Machine-learning estimates for known or invented materials (not calculations):

Calculations on Li migration by the vacancy mechanism in Na3Li4PaHg3Cl18 [Pm] (charge: 1, path: the easiest) with ML-HSE06 on a learned potential's paths yield a migration barrier of 0.50 eV.
With ML-r2SCAN, we obtain for In in Ti at 750 K a free energy of segregation to grain boundaries of -0.23 eV.
Calculations on rhombohedral LaRh2PdGa4 [R-3m] with ML-r2SCAN yield a predicted band gap of 0.00 eV.
Calculations on tetragonal TiGeO4 [I-42m] with ML-r2SCAN, quasi-harmonic to first order yield a mean linear thermal expansion at 300 K by r2SCAN of 3.0 10⁻⁶/K.
Calculations on triclinic La2MnVPdPt [P-1] with ML-r2SCAN+rVV10 yield a shear modulus of 27.5 GPa.
With ML-r2SCAN, we obtain for CrPdO4 [P-1] a formation energy of -1.27 eV per atom.
With ML-r2SCANh, we obtain for triclinic CaMg3Sn4As8 [P-1] a static dielectric constant of 14.8.
With ML-r2SCAN, we obtain for tetragonal Ge2SiO6 [P42/mnm] a static dielectric constant of 11.7.
With ML-r2SCAN, we obtain for Zr and Be on each other's sites in ZrBe3 [Pmmn] (charge: 0) an energy to exchange two nearby atoms of 3.23 eV.
With ML-r2SCAN+rVV10, we obtain for C24H20SbAt [I-4] a hole mass of 11.4 m_e.
Calculations on tetragonal NaTlZnF4 [I4mm] with ML-r2SCAN yield a hole mass of 1.62 m_e.
Calculations on a-(Y2O3)0.326(BaO)0.333(HfO2)0.278(Sc2O3)0.062 with ML-r2SCAN+rVV10 (remark: a learned potential made the glass) yield a Young's modulus of 87 GPa.